Surrogate-model predictions

Calculations on P3m1 CuScS2(11-20) on I41/amd HfSiO4(100) with ML-estimated r²SCAN+rVV10 yield a W_sep of 0.81 J m⁻². Calculations on the Al (001)/V2C (111) interface with ML-estimated r²SCAN+rVV10 (remark: this method has passed no lab check, and failed one on pairs that react) yield a W_sep of 3.37 J m⁻². With ML-estimated r²SCAN+rVV10, we obtain for a film of CaCrO4 (101) on Ba2ZrO4 (001) a W_sep of 0.7 J m⁻². With ML-estimated r²SCAN+rVV10, we obtain for a film of monoclinic MoO2 (10-1) on SiS2 (100) (remark: this method failed a lab check: work of separation) a W_sep of 0.19 J m⁻². Calculations on Im-3m Fe(100) on P-3m1 MgI2(01-11) with ML-estimated r²SCAN+rVV10 (remark: this method failed a lab check: work of separation) yield a W_sep of 0.84 J m⁻². Calculations on a film of ThGe (100) on BaNb4O6 (001) with ML-estimated r²SCAN+rVV10 yield a W_sep of 2.03 J m⁻². With ML-estimated r²SCAN+rVV10, we obtain for a film of SrNb4O6 (001) on ZrGe2 (001) a W_sep of 1.16 J m⁻². With ML-estimated r²SCAN+rVV10, we obtain for a film of SrCl2 (110) on Ba3As14 (010) a W_sep of 0.36 J m⁻². Calculations on P4/mmm MnPd(001) on Fm-3m Rh2P(111) with ML-estimated r²SCAN+rVV10 yield a W_sep of 3.38 J m⁻². With ML-estimated r²SCAN+rVV10, we obtain for a film of Hf5Te4 (110) on YCo5 (10-10) a W_sep of 2.6 J m⁻². Calculations on a film of NdZn (111) on NbGe2 (0001) with ML-estimated r²SCAN+rVV10 yield a W_sep of 2.92 J m⁻². Calculations on a film of VIr3 (100) on Fe (110) with ML-estimated r²SCAN+rVV10 yield a W_sep of 5.75 J m⁻².